Estimates from a network trained on simulations for real and hypothetical materials

tetragonal NiBe2O3 [No. 115] / ML-r2SCAN meta-GGA / hole mass 2.35 m_e
orthorhombic Ti9Se2(010)/hexagonal AuSn(10-10) / ML-r²SCAN+rVV10 (remark: this method failed a lab check) / interface separation energy 1.89 J/m^2